README: all listed values are machine-learned estimates of what the stated method would give and should not be cited as calculations or measurements. Some random noise has been added.

The table lists the surrogate HSE06 incremental binding energy (separate cluster and interstitial minus the combined complex, all neutral) for Ge containing one Li atom in an interstitial position attached to a dopant-vacancy complex of composition Te2V as 1.4 eV.
Q: What is the surrogate HSE06 total complex binding energy (summed formation energies of the neutral constituents minus that of the neutral cluster) for a monovacancy with two In and one Bi substituted in its first shell in silicon? A: 5.0 eV.
System: Br occupying one Ge site in the first coordination shell of a single F atom replacing Ge in SiGe, ordered as zinc blende (the real alloy is random) (remark: all defects neutral); functional: surrogate HSE06; defect-defect binding energy: about 2.50 eV.
Within the surrogate HSE06 approximation, the pair binding energy for the nearest-neighbour configuration of Te at a site normally held by Ge and one F atom in an interstitial position in germanium (remark: all defects neutral) takes the value 1.6 eV.
Property: association energy (energy released on pairing, with all species neutral); system: the Fe interstitial paired with O at an interstitial site at nearest-neighbour distance in germanium; surrogate HSE06 value: 0.6 eV.
For Cu on a host lattice site directly beside the Br-on-Ge substitution in germanium, the defect binding energy (pair and separate parts all uncharged, positive means bound) at the surrogate HSE06 level of theory is 1.98 eV.
With the surrogate HSE06 functional, the total neutral-cluster binding energy for a vacancy decorated with one N and three Bi on adjacent substitutional sites in Ge (Fd-3m) works out to 6.4 eV.
Estimated pairing energy (isolated neutral defects minus neutral pair, positive if bound) for the W interstitial and substitutional Co on the Si site side by side in Si (surrogate HSE06): 2.5 eV.
Entry for a single Mn interstitial directly beside substitutional Fe on the Ge site in SiGe: surrogate HSE06 binding energy (separated minus paired, all defects neutral) = 1.9 eV.
According to surrogate HSE06, the binding energy for a single Sc atom replacing Ge next to Pd substituting for Ge in SiGe, ordered as zinc blende (the real alloy is random) (remark: all defects neutral) equals 1.0 eV.
Here the incremental binding energy (separate cluster and interstitial minus the combined complex, all neutral) for one Cl atom in an interstitial position added to a cluster of one C substituted next to a vacancy in germanium is given by surrogate HSE06 as about 3.4 eV.
Note that the surrogate HSE06 binding energy (separated minus paired, all defects neutral) for the C-on-Ge substitution next to Ga occupying one Ge site in Ge is 0.2 eV.
For one S atom in an interstitial position added to the dopant-decorated vacancy CV in silicon, the capture energy (drop in energy on adding one neutral interstitial to the neutral cluster) expected from surrogate HSE06 is 5.3 eV.
For the sequential binding energy (energy with which the preformed neutral cluster holds one further neutral interstitial) of the Na interstitial attached to a complex of one vacancy and four Te on adjoining lattice sites in silicon, surrogate HSE06 yields 0.30 eV.
With surrogate HSE06, the neutral complex binding energy for the 1NN complex of Na on a host lattice site with C substituting for Si in Si (Fd-3m) is 1.32 eV.
With surrogate HSE06, the trapping energy (energy released when the neutral cluster binds one more neutral interstitial) for a vacancy whose nearest neighbours include three Sb in Ge (Fd-3m) after capturing interstitial Ti is about 1.8 eV.
Result for one Be atom in place of a host Ge atom adjacent to Cl on the Ge sublattice in germanium, surrogate HSE06 level, defect binding energy (pair and separate parts all uncharged, positive means bound): about 1.8 eV.
Surrogate HSE06 predicts the pair binding energy (energy of the isolated neutral defects minus that of the neutral pair) for Ga occupying one Si site and an extra Co atom between lattice sites in adjacent positions in the SiGe, ordered as zinc blende (the real alloy is random) lattice to be 1.4 eV.
